Surrogate-model predictions

{"formula": "bulk hexagonal BN", "case": "Ge at a site normally held by B and an extra Li atom between lattice sites on neighbouring sites", "xc": "ML-predicted HSE06", "complex binding energy with E_F at the valence band's top [eV]": -0.77}
{"formula": "Al2O3", "sg": "R-3c", "case": "Cu migration by the vacancy mechanism, corundum, on Al's site, paired with a vacancy of Al, charge -4", "xc": "estimated r2SCAN", "migration barrier [eV]": 2.28}